Compound	Symmetry	System	Method	Remark	Result
Zr2BeTe	No. 139	-	ML-HSE	-	predicted band gap E_g 0.00 eV
ordered PtZn2Ga0.5Al0.5	No. 187	-	ML-r²SCAN	-	Drude plasma energy ħΩ_p 6.05 eV
SmAlSF4	P21/c	(11-1) surface	ML-r²SCAN	-	surface energy 0.66 J m⁻²
2L-Ni3Ge2Te2	-	-	ML-r2SCAN+rVV10	this method failed a lab check	separation energy per unit area 0.440 J m⁻²
BaMo3F20	No. 2	-	ML-r2SCAN+U+rVV10	-	shear modulus G 9.3 GPa
Pt3TiAs2P2	No. 156	-	ML-r²SCAN	-	Drude plasma energy ħΩ_p 4.28 eV
Ba3Sc2WO9	No. 164	W_i center	ML-DD-RSH-CAM	further charges may be stable	ε(0/-) − E_v 4.52 eV
Mn	P63/mmc	dilute Nb solute	ML-r²SCAN	-	heat of solution with respect to the pure elemental solute -0.06 eV